Estimated by a model fitted to DFT

{"formula": "hcp cobalt", "case": "vacancy-mediated vanadium diffusion on the cobalt sublattice", "xc": "ML-predicted r²SCAN", "migration barrier [eV]": 0.81}